{"formula": "crystalline MoNb/amorphous Al2O3 gate stack", "xc": "ML-DFT (r2SCAN)", "remark": "a learned potential made the glass", "ideal work of separation with unrelaxed surfaces [J m⁻²]": 2.5}
{"formula": "LuTa/amorphous Al2O3 gate stack", "xc": "ML-DFT (r2SCAN)", "remark": "a learned potential made the glass", "ideal work of separation with unrelaxed surfaces [J m⁻²]": 3.6}
{"formula": "Ir3Cd/amorphous Al2O3 gate stack", "xc": "ML-DFT (r2SCAN)", "remark": "a learned potential made the glass", "ideal work of separation with unrelaxed surfaces [J m⁻²]": 1.0}
{"formula": "largely disordered CaPt/amorphous HfSiO4 gate stack", "xc": "ML-DFT (r2SCAN)", "remark": "a learned potential made the glass", "ideal work of separation with unrelaxed surfaces [J m⁻²]": 2.7}
{"formula": "Cr3Ag/amorphous SiO2 gate stack", "xc": "ML-DFT (r2SCAN)", "remark": "a learned potential made the glass", "ideal work of separation with unrelaxed surfaces [J m⁻²]": 0.5}
{"formula": "ReZr/amorphous ZrO2 gate stack", "xc": "ML-DFT (r2SCAN)", "remark": "a learned potential made the glass", "ideal work of separation with unrelaxed surfaces [J m⁻²]": 3.9}
{"formula": "crystalline NbPt/amorphous Al2O3 gate stack, with 4.5 interfacial O atoms per nm²", "xc": "ML-DFT (r2SCAN)", "remark": "a learned potential made the glass", "ideal work of separation with unrelaxed surfaces [J m⁻²]": 2.7}
{"formula": "CoNb/amorphous ZrO2 gate stack", "xc": "ML-DFT (r2SCAN)", "remark": "a learned potential made the glass", "ideal work of separation with unrelaxed surfaces [J m⁻²]": 3.1}
{"formula": "crystalline HfFeN2/amorphous HfSiO4 gate stack, with 2 interfacial O atoms per nm²", "xc": "ML-DFT (r2SCAN)", "remark": "a learned potential made the glass", "ideal work of separation with unrelaxed surfaces [J m⁻²]": 2.5}
{"formula": "crystalline Ti3ZrN4/amorphous ZrO2 gate stack, with 2 interfacial O atoms per nm²", "xc": "ML-DFT (r2SCAN)", "remark": "a learned potential made the glass", "ideal work of separation with unrelaxed surfaces [J m⁻²]": 3.7}
{"formula": "crystalline Pt3Pd/amorphous ZrO2 gate stack, with 4.5 interfacial O atoms per nm²", "xc": "ML-DFT (r2SCAN)", "remark": "a learned potential made the glass", "ideal work of separation with unrelaxed surfaces [J m⁻²]": 2.0}
{"formula": "crystalline NbPt/amorphous SiO2 gate stack", "xc": "ML-DFT (r2SCAN)", "remark": "a learned potential made the glass", "ideal work of separation with unrelaxed surfaces [J m⁻²]": 1.9}